Neural-network predictions for real and hypothetical materials:

When Y3CuGa3 [C2/m] is calculated with ML-r2SCAN, the phonon-limited resistivity at 300 K is 75 μΩ cm.
We ran ML-PBEsol on orthorhombic In2S [Pnnm, No. 58] and found that its phonon-limited resistivity at 300 K is 50 μΩ cm.
We ran ML-r2SCAN on orthorhombic Bi5SiSe4 [Immm, No. 71] and found that its phonon-limited resistivity at 300 K is 73 μΩ cm.
We ran ML-r2SCAN on cubic CuSc2Li [F-43m, No. 216] and found that its phonon-limited resistivity at 300 K is 88 μΩ cm.
We ran ML-r2SCAN on tetragonal Fe7Y3GeO12 [I4/mcm, No. 140] and found that its phonon-limited resistivity at 300 K is 95 μΩ cm.
We ran ML-r2SCAN on orthorhombic In2Sr [Imma, No. 74] and found that its phonon-limited resistivity at 300 K is 28.1 μΩ cm.
We ran ML-r2SCAN on CaIr2Al2B [P4/mmm] and found that its phonon-limited resistivity at 300 K is 25.6 μΩ cm.
When tetragonal Nb2CrSi7Pd5 [P422, No. 89] is calculated with ML-r2SCAN, the phonon-limited resistivity at 300 K is 59 μΩ cm.
We ran ML-r2SCAN on orthorhombic Ga13Co3Rb2 [Amm2, No. 38] and found that its phonon-limited resistivity at 300 K is 72 μΩ cm.
We ran ML-r2SCAN on orthorhombic HoSb3 [Cmcm, No. 63] and found that its phonon-limited resistivity at 300 K is 31.9 μΩ cm.
When rhombohedral Y2O [R-3m, No. 166] is calculated with ML-r2SCAN, the phonon-limited resistivity at 300 K is 74 μΩ cm.
When tetragonal Ni2CaP2 [I4/mmm, No. 139] is calculated with ML-r2SCAN, the phonon-limited resistivity at 300 K is 15.8 μΩ cm.
We ran ML-r2SCAN on cubic PdO [Pm-3m, No. 221] and found that its phonon-limited resistivity at 300 K is 20.8 μΩ cm.
We ran ML-r2SCAN on orthorhombic Rh5Ti [Cmmm, No. 65] and found that its phonon-limited resistivity at 300 K is 18.5 μΩ cm.
We ran ML-r2SCAN on orthorhombic NiZnAl2MgLa3 [Cmcm, No. 63] and found that its phonon-limited resistivity at 300 K is 126 μΩ cm.
We ran ML-r2SCAN on tetragonal Au2Pd2Mo [P-4m2, No. 115] and found that its phonon-limited resistivity at 300 K is 15.3 μΩ cm.
We ran ML-PBEsol + spin-orbit coupling on hexagonal Co4GeAs7W4 [P6_3/mmc, No. 194] and found that its phonon-limited resistivity at 300 K is 70 μΩ cm.
When orthorhombic Mo3W2Ta3 [Pmmm, No. 47] is calculated with ML-PBEsol + spin-orbit coupling, the phonon-limited resistivity at 300 K is 5.3 μΩ cm.
When cubic Sn2Mo21B6 [Fm-3m, No. 225] is calculated with ML-PBEsol, the phonon-limited resistivity at 300 K is 61 μΩ cm.
We ran ML-r2SCAN on tetragonal YSb2Pd2 [P4/mbm, No. 127] and found that its phonon-limited resistivity at 300 K is 51 μΩ cm.
When hexagonal Mo3O [P-6m2, No. 187] is calculated with ML-r2SCAN, the phonon-limited resistivity at 300 K is 22.1 μΩ cm.
When cubic Ta2Tl2O7 [Fd-3m, No. 227] is calculated with ML-r2SCAN, the phonon-limited resistivity at 300 K is 86 μΩ cm.
We ran ML-r2SCAN on tetragonal Ga4Nb2Zr [I4/mmm, No. 139] and found that its phonon-limited resistivity at 300 K is 31.4 μΩ cm.
When orthorhombic Ru2Ta [Immm, No. 71] is calculated with ML-r2SCAN, the phonon-limited resistivity at 300 K is 25.4 μΩ cm.
We ran ML-r2SCAN on trigonal NiCo2La6 [P-31m, No. 162] and found that its phonon-limited resistivity at 300 K is 78 μΩ cm.
We ran ML-r2SCAN on tetragonal Cu2Sc [I4/mmm, No. 139] and found that its phonon-limited resistivity at 300 K is 11.9 μΩ cm.
When hexagonal Ni4ScSi [P6_3/mmc, No. 194] is calculated with ML-r2SCAN, the phonon-limited resistivity at 300 K is 19.2 μΩ cm.
We ran ML-PBEsol on triclinic BeZr3N4 [P1, No. 1] and found that its phonon-limited resistivity at 300 K is 37.6 μΩ cm.
We ran ML-r2SCAN on hexagonal SnTi4GeN2 [P-6m2, No. 187] and found that its phonon-limited resistivity at 300 K is 23.4 μΩ cm.
When orthorhombic ZnLa3N [Pnma, No. 62] is calculated with ML-PBEsol, the phonon-limited resistivity at 300 K is 158 μΩ cm.
We ran ML-r2SCAN on Tc4VN5 [I4/mmm] and found that its phonon-limited resistivity at 300 K is 22.3 μΩ cm.
When Ti2Ge [I4/mcm] is calculated with ML-r2SCAN, the phonon-limited resistivity at 300 K is 29.0 μΩ cm.